Estimates, from a fitted model

Each compound, then its ML-estimated bandgap [electron volts]
Mn2Al2Bi2O9 = 1.77
Ca0.06Zn0.94SiP2 = 2.12
SrGa2GeSe6 = 2.31
Br7Co1.6LiNa2Pb0.4 = 2.91
Rb2InAgBr6 = 2.41
BaSr2P1.2As0.8 = 1.54
Mg3CeTe3S2 = 1.76
La4.5Y0.5Cu6.33S7O4 = 2.14
Al0.69Ga0.31P = 2.43
InCuSe1.79S0.21 (I-42d) = 0.98
trigonal Cs2NaBr3 (P-3m1) = 6.64
CeInO3 = 2.69
Ba5Rh2O8 = 0.89
AuAsO4 = 2.69
CsNbAg3AsSe6 = 1.46
Ir18H12CuS12 = 1.03